Predictions of a model fitted to DFT for real and hypothetical materials (not first-principles results):

ML-r²SCAN run on Hf3Zr3SiGeO16 (space group P21/c) finished: Δn = 0.073
ML-HSE run on PbAl₂O₄ (space group Ama2, #40) finished: Δn = 0.039
ML-HSE run on BaCaMo2O8 (space group I-4m2) finished: Δn = 0.107
ML-r²SCAN0, of the electrons alone, at long wavelengths run on AlF3 (space group P-3c1) finished: Δn = 0.001